Task: estimate the ML-HSE06 result for MgSe3Th (space group Cmcm, no. 63).
Answer: predicted electronic band gap 1.57 eV

Q: What does ML-HSE06 give for Ba12P3Br4N3F2 (space group P-3m1)?
A: The predicted electronic band gap is 1.65 eV.

Task: estimate the ML-HSE06 result for MgSnO (space group P-31m).
Answer: predicted electronic band gap 0.00 eV

Task: estimate the ML-HSE06 result for H4Na3Ni3Sn4Ti3 (space group Pc, no. 7).
Answer: predicted electronic band gap 0.00 eV